Approximate values: calculated results with some random noise added.

Within the approximate r2SCAN meta-GGA approximation, the upper bound on the migration barrier (in all three dimensions) for diffusion of interstitial copper in hafnia (HfO₂) (Pca2₁, No. 29, polar orthorhombic, doubly positive, unpaired electrons: 1) takes the value about 3.37 eV.
For the binding energy (positive if they attract) (between neutral defects) of the complex formed by zinc incorporated on the gallium sublattice and tellurium incorporated on the arsenic sublattice in CuAu-I ordered InGaAs₂ (ordered alloy), approximate HSE06 hybrid DFT yields about 1.2 eV.
For reference, the approximate HSE06 hybrid DFT binding energy (positive if they attract) (O_C(+2) + O_C(+2) → O_C–O_C(+4)) for the complex formed by oxygen incorporated on the carbon sublattice and oxygen incorporated on the carbon sublattice in 4H-silicon carbide (remark: O_C–O_C(+4) may not be converged) is -1.46 eV.
Applied to GaP/In₀.₀₆₂₅Al₀.₉₃₇₅As₀.₅₆₂₅P₀.₄₃₇₅ on GaP(001), approximate HSE06 + spin-orbit coupling gives the electron barrier from the first layer into the second as about -0.2 eV.
The entry for the complex formed by yttrium incorporated on the hafnium sublattice and titanium incorporated on the hafnium sublattice in HZO (HfZrO₄) (Pc, No. 7, ordered alloy) (remark: the host may rearrange around Ti_Hf–Y_Hf(+1)) records the approximate HSE06 hybrid DFT binding energy (positive if they attract) (Ti_Hf(+1) + Y_Hf(0) → Ti_Hf–Y_Hf(+1)) as 0.38 eV.
For a system consisting of substitutional Pb on Ge or Si sites at the Si₀.₅Ge₀.₅/Ge(001) interface (areal density 1.55 × 10¹⁴ cm⁻²) (remark: the alloy is an ordered stand-in), the approximate r2SCAN meta-GGA segregation energy (from the interior of Si0.5Ge0.5) is -0.04 eV.
Within the approximate r2SCAN meta-GGA approximation, the segregation energy (from the interior of Ge) for GaAs on Ge(001) with Sb incorporated on Ge sites at the interface (areal density 0.78 × 10¹⁴ cm⁻²) takes the value -0.1 eV.
Density functional theory with approximate r2SCAN meta-GGA puts the upper bound on the migration barrier (in all three dimensions) for Al migration by the interstitial mechanism in ZrO2 (P21/c, monoclinic, charge +3) at 2.09 eV.
In approximate HSE06 hybrid DFT, the segregation energy (from the interior of AlN) associated with Bi_N at the AlN/GaN(0001) interface (areal density 2.85 × 10¹⁴ cm⁻²) is -1.8 eV.
The approximate r2SCAN+rVV10 data give the unrelaxed work of separation for monolayer Bi2Te3 on RhTe2 as 0.1 J/m².
If approximate r2SCAN+rVV10 with HSE06 band edges is used for HfSe2 on PtS2, the resulting electron barrier from the lower sheet into the upper is about -0.69 eV.
The table lists the approximate r2SCAN+rVV10 with HSE06 band edges hole barrier for monolayer Bi2Se3 on Pd(111) (remark: the sheet didn't stay whole; this method failed a lab check: a barrier's change between two contacts, against spectra) as about 1.76 eV.
The approximate HSE06 hybrid DFT prediction for the migration barrier (in all three dimensions) of diffusion of interstitial iron in silicon carbide (SiC) (F-43m, No. 216, 3C, net charge 0, unpaired electrons: 2) is about 3.07 eV.
The short answer is that the approximate HSE06 hybrid DFT binding energy (positive if they attract) (F_O(+1) + Sr_Hf(+1) → F_O–Sr_Hf(+2)) for F on O's site next to Sr on Hf's site in monoclinic HfO2 (P21/c) (remark: the host may rearrange around F_O–Sr_Hf(+2); a lower state of F_O–Sr_Hf(+2) may be missing; the host may rearrange around Sr_Hf(+1)) is 0.33 eV.
The predicted valence offset (film less substrate) for Sb₂AsS₂(20-1) deposited on rhombohedral BaTiO₃(11-20), using approximate r2SCAN+rVV10 with HSE06 band edges, is about 3.26 eV.
